Properties predicted by machine learning for possibly hypothetical materials (not simulated directly).

ML-r2SCAN meta-GGA run on Sr₂Y₂Te₅ in P-3m1 finished: r2SCAN electronic dielectric constant = 6.52
ML-r2SCAN meta-GGA run on Li₂Tl₂GeTe₄ in C222 finished: r2SCAN electronic dielectric constant = 9.2
ML-r2SCAN meta-GGA run on AuTlS in Cmcm finished: ε_∞ = 9.3
ML-HSE06 hybrid DFT run on Mn₂SeH₆ in Fm-3m finished: ε_∞ = 5.41
ML-HSE06 hybrid DFT run on ZnGe(BO₃)₂ in R-3 finished: ε_∞ = 3.30
ML-HSE06 hybrid DFT run on Na₂W₄O₁₃ in C2/m finished: ε_∞ = 4.14
ML-HSE06 hybrid DFT run on BaFe₃O(PO₄)₃ in P2₁/m finished: ε_∞ = 3.34
ML-HSE06 hybrid DFT run on K₂CaThS₄ in P2/m finished: ε_∞ = 4.15
ML-HSE06, on the structure from r2SCAN+U run on Mg₄CrTiV₂O₁₂ in P-1 finished: ε_∞ = 4.88
ML-HSE06 hybrid DFT run on LaAsO₄ in P6₂22 finished: ε_∞ = 2.94
ML-r2SCAN meta-GGA run on FrAcPo₂ in R-3m finished: r2SCAN electronic dielectric constant = 5.92
ML-r2SCAN and HSE06 run on K₇Ca₃NpF₁₇ in P2₁2₁2₁ finished: ε_∞ = 1.99